Estimates from a network trained on simulations (not calculations).

[ML-r2SCAN] Hf18Ti6VGe15 (space group P4/nbm), Hf–Ge antisite pair, charge: 0: formation energy of a close antisite pair = 2.65 eV
[ML-r2SCAN] ordered WGe0.25Si1.75 (space group I2_12_12_1), Ge–Si antisite pair, charge: 0: formation energy of a close antisite pair = -0.01 eV